Neither calculated nor measured, every value below is a machine-learned model's estimate of what the named method would find. Some random noise has been added.

The ML-HSE06 data give the pair binding energy (positive = bound) for neutral defects for Ca on Sn's site next to Cu on Sn's site in rutile SnO2 (P42/mnm) as 0.1 eV.
Property: Eb (positive means attraction) for neutral pair from neutral constituents; system: the (Mo_In + C_O) complex in bixbyite In2O3; ML-HSE06 value: 1.9 eV.
Property: binding energy E_b (> 0 is attractive) for neutral defects; system: Cr at an interstitial site paired with C at an interstitial site in zinc-blende AlAs (F-43m, no. 216); ML-HSE06 value: 3.3 eV.
Evaluating the binding energy (positive if they attract) (between neutral defects) for the Sb$_{\mathrm{C}}$–Au$_{\mathrm{i}}$ center in 4H-carborundum with ML-HSE06 gives 2.12 eV.
We report the ML-HSE06 association energy (neutral defects, > 0 is attractive) for As on Se's site next to B on Zn's site in cubic ZnSe as 2.6 eV.
When the (V(O)–Zn(i)) defect complex in zircon (ZrSiO4) is treated with ML-HSE06, the complex binding energy (energy cost of separating the pair) for neutral pair from neutral constituents is about 2.97 eV.
According to ML-HSE06, the complex binding energy for neutral pair from neutral constituents (> 0 is attractive) for the yttrium-copper pair ($\mathrm{Y_{Si}}$–$\mathrm{Cu_{i}}$) in zircon-type ZrSiO$_{4}$ equals 6.0 eV.
If you need the binding energy for neutral pair from neutral constituents (energy released on pairing) for the vacancy-Sn pair (V_S–Sn_Zn) in zinc-blende ZnS (F-43m), ML-HSE06 gives 2.3 eV.
[ML-HSE06] The pair binding energy (neutral defects, positive = bound) for Na$_\text{i}$-F$_\text{S}$ in 2H-tungsten disulfide (P6$_{3}$/mmc) is 1.0 eV.
The short answer is that the ML-HSE06 binding energy Eb (neutral defects, > 0 is attractive) for a Hf dopant on a Si site adjacent to Na at an interstitial site in beta-Si3N4 is about 0.9 eV.
For the complex formed by a substitutional Cl impurity at the As site and a substitutional Li impurity at the In site in CuAu-I ordered In₀.₅Ga₀.₅As (ordered alloy structure), ML-HSE06 gives the complex binding energy (neutral defects, energy cost of separating the pair) as about 1.81 eV.
Note on the nearest-neighbour configuration of Ta occupying one Mo site and the Pt adatom in MoSe2 monolayer: binding energy (neutral pair relative to its separate neutral parts, positive if bound) with ML-HSE06 is about 1.7 eV.
The ML-HSE06 functional places the Eb (> 0 is attractive) for neutral defects for B on Sn's site next to interstitial Nb in rutile SnO2 (P42/mnm) at 5.9 eV.
The ML-HSE06 prediction for the binding energy E_b for neutral defects (isolated defects minus complex) of N on O's site next to interstitial Ru in monoclinic HfO2 (P21/c) is about 4.2 eV.
Evaluating the association energy (energy released on pairing) for neutral pair from neutral constituents for a Hf–Fe defect pair ($\mathrm{Hf_{Ga}}$–$\mathrm{Fe_{Ga}}$) in zinc-blende gallium monophosphide with ML-HSE06 gives 0.6 eV.
Result for substitutional Cr on the Ge site next to substitutional Na on the Ge site in quartz-type germanium dioxide, ML-HSE06 level, binding energy (positive if they attract) (between neutral defects): 2.5 eV.
Going by ML-HSE06, the association energy for neutral defects (positive if bound) for a vacancy of Si next to Ru on Si's site in Si2N2O (Cmc21) should be about 4.1 eV.
